| compound | space group | case | functional | directionally averaged tensile surface stress [N/m] |
|---|---|---|---|---|
| O6 Pd1 Se2 | Pmna | (210) surface plane | ML-r2SCAN | 0.31 |
| O6 Pd1 Pt2 Zn1 | Cmmm | (010) surface plane | ML-r2SCAN | -0.41 |
| Co1 Ru3 | I$\bar{4}$3m | (110) surface plane | ML-r2SCAN | 2.07 |
| Ca1 Li4 S16 Sr1 Ti4 | P$\bar{6}$2m | (20$\bar{2}$1) surface plane | ML-r2SCAN | 0.28 |
| Ca3 V5 | I$\bar{4}$2d | (101) surface plane | ML-r2SCAN | 0.63 |
| CaN2 | I4/mmm | (101) surface | ML-r2SCAN | 0.00 |
| Ca2 N4 Nb1 Nd1 | P1 | ($\bar{1}$12) surface plane | ML-r2SCAN | 0.89 |
| Ag2 P1 Sb1 Te2 | P$\bar{6}$m2 | (11$\bar{2}$2) surface plane | ML-r2SCAN+rVV10 | 0.41 |
| Pd3Cu2 | I4/mmm | (100) surface | ML-r2SCAN | 1.84 |
| Ba8RhNiAg2 | P2/m | (001) surface | ML-r2SCAN | 0.08 |
| KLiOsBr6 | P-31c | (10-12) surface | ML-r2SCAN+rVV10 | 0.06 |
| Hf2Ti2V3Co3As7 | Pc | (210) surface | ML-r2SCAN | 1.42 |